# Predictions of a model fitted to DFT for known or invented materials

Er5Si4Ni12Mo12N2 [Fd-3m, No. 227] by ML-r²SCAN → ħω_p 1.59 eV
Ni4Au2Si7 [C2/m] by ML-r²SCAN → ħω_p 4.29 eV
TlSrSn2O6 [Fm-3m] by ML-r2SCAN+rVV10, from the Fermi surface → average Drude plasma frequency 2.69 eV
Ca3MgZn4 [P4/mmm, No. 123] by ML-r²SCAN → ħω_p 5.64 eV
Cu5Si2 [P4/mmm, No. 123] by ML-r²SCAN → ħω_p 7.81 eV
Zr5NSb2 [I4/mcm] by ML-r²SCAN → ħω_p 2.46 eV
ZnGa4Al4 [I4/mmm, No. 139] by ML-r²SCAN → ħω_p 9.91 eV
Ta2Nb3 [I4/mmm, No. 139] by ML-r²SCAN → ħω_p 8.06 eV
CaMn9Pt2 [I41/amd] by ML-r²SCAN → ħω_p 1.61 eV
Na6In3Ga12As9Au2 [I4/mmm, No. 139] by ML-r2SCAN+rVV10 → ħω_p 2.34 eV
Mg7CoSi2 [P-62m, No. 189] by ML-r²SCAN → ħω_p 3.27 eV
BaIr2Au [I-4m2, No. 119] by ML-r²SCAN → ħω_p 3.06 eV
YZn8BIr3Pt [P4/m, No. 83] by ML-r²SCAN → ħω_p 3.96 eV
Zn2Pd6S [P42/mcm, No. 132] by ML-r²SCAN → ħω_p 3.41 eV
ScNbFeAl3 [R-3m, No. 166] by ML-r²SCAN → ħω_p 2.45 eV
Sc3Mg2Ag4 [P-3m1, No. 164] by ML-r²SCAN → Drude plasma frequency calculated with r2SCAN 3.40 eV
TaRhPt2 [Amm2, No. 38] by ML-r²SCAN → ħω_p 2.08 eV
DyNiAl [P-62m, No. 189] by ML-r²SCAN → Drude plasma frequency calculated with r2SCAN 3.89 eV
zirconium diarsenide [P-3m1, No. 164] by ML-r²SCAN → ħω_p 3.90 eV
Al21Zn28Ge3 [Cmm2, No. 35] by ML-r²SCAN → ħω_p 4.61 eV
FeCr4Al [C2/m, No. 12] by ML-r²SCAN → ħω_p 1.81 eV
SrGa2Ge2 [P-3m1, No. 164] by ML-r²SCAN → ħω_p 2.20 eV
La3In10Cu3Pt3O9 [C2/m] by ML-r²SCAN → ħω_p 2.70 eV
Mn5Zn12Ni3Rh12 [P-1, No. 2] by ML-r²SCAN → ħω_p 3.05 eV